These notes report only estimates from a machine-learned model of what the named methods would give, not calculations or measurements. Some random noise has been added.

Density functional theory with ML-estimated HSE06 puts the association energy (energy released on pairing, with all species neutral) for an interstitial Ru atom and the Mn interstitial side by side in SiGe, ordered as zinc blende (the real alloy is random) at 0.91 eV.
Property: dopant segregation energy; system: a single F interstitial sitting between the PtAl2 film and the Ge(001) surface (remark: an idealized interface); ML-estimated r2SCAN value: about -0.3 eV.
The table lists the ML-estimated HSE06 pair binding energy (neutral charge states, negative if unbound) for the 1NN complex of an extra Pt atom between lattice sites with Mg at a site normally held by Si in Si (Fd-3m) as 3.4 eV.
The ML-estimated r2SCAN+rVV10 result for the relaxed work of separation of a film of Ru(0001) on OsO2(110) (rutile structure) with Cl at a coverage of 1/2 ML at the interface (remark: this method has passed no lab check, and failed one on pairs that react) is 1.1 J/m².
The pair binding energy (energy of the isolated neutral defects minus that of the neutral pair) that ML-estimated HSE06 assigns to the first-neighbour pair formed by the Al-on-Si substitution and substitutional Ca on the Ge site in SiGe, ordered as zinc blende (the real alloy is random) is 1.0 eV.
For As at a site normally held by O directly beside a single Mo atom replacing Ga in Ga2O3, we find the ML-estimated HSE06 pair stabilization energy (energy saved by combining two neutral defects into a neutral complex) to be about -0.49 eV.
ML-estimated r2SCAN segregation energy per atom (most stable interface position minus a position inside the semiconductor) for one Pt atom in an interstitial position at the junction of Yb and Si(110) (remark: an idealized interface): -3.1 eV.
With exchange and correlation described by ML-estimated HSE06, the binding energy (separated minus paired, all defects neutral) for Na at a site normally held by Zn in the first coordination shell of one Cl atom in place of a host Te atom in zinc-blende ZnTe is 2.7 eV.
Entry for a substitutional F atom and the Ba_Si substitutional defect in adjacent positions in the silicon lattice: ML-estimated HSE06 complex binding energy (sum of the two neutral formation energies minus that of the neutral pair) = 4.0 eV.
The entry for a pair of adjacent defects in 4H-SiC comprising Sb occupying one C site and one Bi atom in place of a host C atom (remark: all defects neutral) records the ML-estimated HSE06 pair binding energy as about 0.0 eV.
ML-estimated r2SCAN energy of segregation (dopant at the optimal interface site minus dopant in the semiconductor) for the Pd (fcc)/Si(110) heterointerface hosting a single Nb interstitial (remark: an idealized interface): -2.30 eV.
The ML-estimated HSE06 prediction for the binding energy (cost of moving the two defects far apart, all species neutral) of substitutional Y on the Hf site and Sc at an interstitial site in adjacent positions in the monoclinic HfO2 lattice is 5.32 eV.
